Q: What does an ML model of a dielectric-dependent hybrid+SOC give for the junction between LaScO3 and SrHf0.25Ti0.75O3 grown on SrTiO3(001) (remark: this method failed a lab check)?
A: The electron barrier from the first layer into the second is -2.6 eV.

Q: What does ML-r2SCAN with HSE06 band edges give for SiGe(110) contacted by ZrAg (remark: this method failed a lab check)?
A: The electron barrier is 0.6 eV.

Task: estimate the ML-r2SCAN with HSE06 band edges result for GaSb(001) contacted by OsO2 (remark: this method failed a lab check).
Answer: electron barrier 0.4 eV

Task: estimate the ML-r2SCAN+rVV10 with HSE06 band edges result for R-3m MoB2(10-14) on Pnma PbBi2S4(100) (remark: this method failed a lab check).
Answer: electron barrier -0.1 eV

Task: estimate the ML-r2SCAN+rVV10 with HSE06 band edges result for Na2S(110)/KO(111).
Answer: valence offset (film less substrate) -0.9 eV

Q: What does ML-r2SCAN with HSE06 band edges give for a Se-for-P substitution (Se(P)) in orthorhombic IrPTe in #61 (remark: further charges may be stable)?
A: The transition level above valence band (+1/0) is 1.4 eV.

Task: estimate the ML-r2SCAN with HSE06 band edges result for H in an interstitial position (H(i)) in orthorhombic CaTi2O5 in #55 (optimal growth conditions for forming the defect) (remark: further charges may be stable).
Answer: formation energy with Fermi level in mid gap 0.0 eV

Task: estimate the ML-HSE06 result for KZn2SbTe2Se2 in P4mm.
Answer: estimated band gap 0.9 eV